These calculated values have been blurred a little, so none is exact.

We report the approximate HSE06 with spin–orbit coupling Φ_Bn shift for the As-for-Si substitution in layer 1 of a-Y0.33Si0.67/Si interface sample 3 (site 3, NN: 1 Y + 4 Si) as 0.0 eV.
Applied to interstitial S in the amorphous film of an a-Ti0.50Si0.50/Si contact (site 1, 1 Ti and 5 Si neighbors, wide sample 4), approximate HSE06 with spin–orbit coupling gives the Φ_Bn shift as -0.04 eV.
Within the approximate r²SCAN (Ansatz, on VASP's structure, k points: 4) approximation, the Φ_Bn shift for As in a void of the film (site 1, with 1 Ti, 3 Ge and 4 Si as neighbours) at a contact of amorphous Ti0.50(Si,Ge)0.50 on Si0.5Ge0.5, sample 14 takes the value about 0.0 eV.
Approximate r²SCAN (VASP, relaxed, cells: 2) | Al for Si in plane 3 (site 1, with 4 Si as neighbours) at a contact of amorphous Ti0.50Si0.50 on Si, sample 11 | Φ_Bn shift | about 0.2 eV
The approximate HSE06 (Ansatz, unrelaxed) Φ_Bn shift for the boron dopant replacing germanium at site 3 of atomic plane 4 (coordinated by 3 Ge and 1 Si) at the interface between Si0.5Ge0.5 and amorphous Ti0.50(Si,Ge)0.50, sample 3 is about 0.79 eV.
Method: approximate HSE06 with spin–orbit coupling; property: Φ_Bn shift; structure: C at film void site 3 (neighbors Ti ×1, Si ×4) in a-Ti0.50Si0.50/Si contact stack sample #2; value: 0.1 eV.
What does approximate r²SCAN (VASP, unrelaxed) give for the Φ_Bn shift of interstitial Al in the amorphous film of an a-Ti0.50Si0.50/Si contact (site 1, 2 Ti and 6 Si neighbors, wide sample 3)? 0.01 eV.
Evaluating the Φ_Bn shift for the B-for-Si substitution in layer 1 of a-Co0.50Si0.50/Si interface sample 1 (site 1, NN: 3 Co + 2 Si) with approximate r²SCAN (VASP, unrelaxed, k points: 2, spin: False) gives 0.1 eV.
This section concerns the Sb-for-Si substitution in layer 2 of a-Ti0.50Si0.50/Si interface sample 17 (site 4, NN: 3 Ti + 3 Si), whose Φ_Bn shift in approximate r²SCAN (VASP, relaxed) is -0.15 eV.
Modelling the P-doped a-Ti0.50(Si,Ge)0.50/Si0.5Ge0.5 contact (wide sample 10, dopant on Si site 1 in plane 3, coordination: 1 Ge + 3 Si) with approximate r²SCAN (VASP, relaxed), one finds that the Φ_Bn shift is about -0.5 eV.
For In for Si in plane 1 (site 5, with 3 Ti and 2 Si as neighbours) at a contact of amorphous Ti0.50Si0.50 on Si, wide sample 4, we find the approximate HSE06 with spin–orbit coupling Φ_Bn shift to be -0.01 eV.
For a system consisting of the Sn-for-Si substitution in layer 1 of a-Ti0.50Si0.50/Si interface sample 10 (site 3, NN: 2 Ti + 3 Si), the approximate r²SCAN (VASP, relaxed) Φ_Bn shift is about 0.0 eV.
For Al substituting for Ge in plane 3 at the interface of amorphous Ti0.33(Si,Ge)0.67 on Si0.5Ge0.5 (site 4, with 1 Ti, 1 Ge and 3 Si neighbors, sample 4), the Φ_Bn shift at the approximate HSE06 with spin–orbit coupling level of theory is 0.54 eV.
